Sr6Se2S3O (Immm, orthorhombic); ML-r²SCAN+rVV10 shifted to the HSE06 gap; n at 589 nm 2.16
Ga5As4P (Pmma, orthorhombic); ML-r²SCAN+rVV10 shifted to the HSE06 gap; n at 589 nm 3.77
ZnMnAs2O7 (P21/c); ML-r²SCAN+U shifted to the HSE06 gap; n at 589 nm 1.84
K2Rb4Zr3I3Br15 (Pmmm, orthorhombic); ML-r²SCAN+rVV10 shifted to the HSE06 gap; n at 589 nm 1.99